# Estimates from a network trained on simulations

With ML-r²SCAN+rVV10, we obtain for the (101) surface of Ni2As [Pnma] a work function of 4.94 eV.
Calculations on the (520) surface of Mo3Al2Sn [P4132] with ML-r²SCAN+rVV10 yield a work function of 4.40 eV.
With ML-r²SCAN, we obtain for the Ni3Tl2S6(20-1) surface [C2/m, monoclinic] a work function of 4.81 eV.
Calculations on the NiCu2Zr(111) surface [Fm-3m, cubic] with ML-r²SCAN yield a work function of 4.27 eV.
With ML-r²SCAN+rVV10, we obtain for the (02-21) surface of Y2AgTe [R-3m] a work function of 3.32 eV.
With ML-r²SCAN, we obtain for the (011) surface of Th24Ca11ZrO36 [Pmmm] a work function of 2.64 eV.
With ML-r²SCAN, we obtain for the Fe4Mn(110) surface [Fmmm, orthorhombic] a work function of 3.98 eV.
With ML-r²SCAN, we obtain for the (110) surface of Y4MgAu [F-43m] a work function of 3.27 eV.
Calculations on the Nb4O4N(001) surface [I4/m, tetragonal] with ML-r²SCAN yield a work function of 3.14 eV.
Calculations on the (10-10) surface of Ca3Zr2Sb3 [P63/mcm] with ML-r²SCAN yield a work function of 3.46 eV.
With ML-PBEsol, we obtain for the AuOs3Re4Ti8C12(0001) surface [P3m1, trigonal] a work function of 4.91 eV.
Calculations on the (10-1) surface of BaCu8C4 [P2/c] with ML-r²SCAN yield a work function of 3.28 eV.